Estimated by a model fitted to DFT

ML-predicted DFT-r2SCAN run on GaP (F-43m), Pd migration by the interstitial mechanism, zinc-blende, charge +1 finished: migration barrier = 0.38 eV
ML-DFT-HSE06 run on α-Al₂O₃ (R3̄c), Na interstitial defect next to a K interstitial defect finished: complex binding energy for Kᵢ• + Naᵢ• ⇌ (Kᵢ-Naᵢ)•• (isolated defects minus complex) = -0.2 eV
surrogate DFT-r2SCAN run on 4H-SiC (P6₃mc), N–vacancy pair moving on the C sublattice, 1+ charge state finished: migration barrier = 3.91 eV
ML-estimated DFT-HSE06 run on ZnGaInO₄ (P2/m), substitutional Sn on the In site next to substitutional P on the In site, ordered alloy structure (remark: shallow levels aren't counted) finished: (3+/1+) CTL above the VBM = 2.5 eV
ML-DFT-HSE06 run on baddeleyite (ZrO₂), Li interstitial defect next to substitutional Ca on the Zr site finished: complex binding energy for neutral defects (isolated defects minus complex) = 3.89 eV
ML-DFT-HSE06 run on zincblende ZnTe, substitutional W on the Zn site next to substitutional C on the Zn site finished: complex binding energy for neutral defects (isolated defects minus complex) = 0.46 eV
ML-estimated DFT-HSE06 run on diamond cubic Si, Mn interstitial defect next to a Co interstitial defect finished: complex binding energy for neutral defects (isolated defects minus complex) = 0.75 eV
ML-predicted DFT-HSE06 run on cubic Y₂O₃, substitutional I on the O site next to substitutional Ge on the Y site (remark: shallow levels aren't counted) finished: (2+/0) CTL above the VBM = 3.38 eV
ML-predicted DFT-HSE06 run on cassiterite (SnO₂), Cl interstitial defect next to substitutional Te on the O site (remark: shallow levels aren't counted) finished: (3+/1+) CTL above the VBM = 0.91 eV
ML-predicted DFT-HSE06 run on wurtzite AlN (P6₃mc), substitutional O on the N site next to substitutional Mn on the Al site finished: complex binding energy for Mn(Al)′ + O(N)× ⇌ (Mn(Al)-O(N))′ (isolated defects minus complex) = 0.99 eV
surrogate DFT-r2SCAN run on HfO2 (Pca21), N migration by the vacancy mechanism, polar orthorhombic, on O's site, paired with a vacancy of O, charge -1 finished: migration barrier = 2.55 eV
ML-estimated DFT-HSE06 run on Ge-I, vanadium interstitial defect next to a Ge vacancy finished: complex binding energy for neutral defects (isolated defects minus complex) = 2.9 eV
ML-predicted DFT-HSE06 run on wurtzite GaN (P6₃mc), substitutional Re on the Ga site next to substitutional Ag on the Ga site finished: complex binding energy for EF at the VBM (isolated defects minus complex) = 0.38 eV
ML-DFT-HSE06 run on cuprite Cu₂O (Pn3̄m), migration of the Nb interstitial, 5+ charge state finished: migration barrier = 1.08 eV
ML-estimated DFT-HSE06 run on ceria (CeO₂), substitutional Mg on the Ce site next to substitutional Ga on the O site (remark: shallow levels aren't counted) finished: (1-/2-) CTL above the VBM = 2.93 eV
estimated DFT-HSE06 run on rutile GeO2 (P42/mnm), Cl on O's site next to interstitial F finished: complex binding energy for Cl(O)• + Fᵢ′ ⇌ (Cl(O)-Fᵢ)× (isolated defects minus complex) = 0.8 eV
estimated DFT-HSE06 run on sinoite (Si₂N₂O), F interstitial defect next to substitutional Cl on the O site finished: complex binding energy for neutral defects (isolated defects minus complex) = 5.63 eV
ML-predicted DFT-HSE06 run on α-quartz SiO₂ (P3₂21), F interstitial defect next to substitutional Y on the Si site (remark: shallow levels aren't counted) finished: (1-/2-) CTL above the VBM = 3.58 eV
estimated DFT-HSE06 run on bixbyite In₂O₃, N interstitial defect next to substitutional Zr on the In site finished: complex binding energy for neutral defects (isolated defects minus complex) = 1.36 eV
ML-predicted DFT-HSE06 run on rhombohedral perovskite AlLaO₃, substitutional Ge on the Al site next to substitutional Cu on the La site finished: complex binding energy for Cu(La)• + Ge(Al)• ⇌ (Cu(La)-Ge(Al))•• (isolated defects minus complex) = 0.05 eV
ML-estimated DFT-r2SCAN run on fcc Cu (Fm3̄m), Hf–vacancy pair moving on the Cu sublattice finished: migration barrier = 0.9 eV
ML-predicted DFT-HSE06 run on zincblende BN, substitutional Si on the B site next to substitutional I on the N site finished: complex binding energy for I(N)•• + Si(B)• ⇌ (I(N)-Si(B))••• (isolated defects minus complex) = -2 eV
surrogate DFT-HSE06 run on β-Si₃N₄, Mn interstitial defect next to substitutional Ge on the Si site finished: complex binding energy for Ge(Si)′′ + Mnᵢ′ ⇌ (Ge(Si)-Mnᵢ)′′′ (isolated defects minus complex) = 0.02 eV
ML-DFT-HSE06 run on zincblende GaAs, substitutional Sr on the Ga site next to an As-on-Ga antisite defect (remark: shallow levels aren't counted) finished: (1+/0) CTL below the CBM = 0.53 eV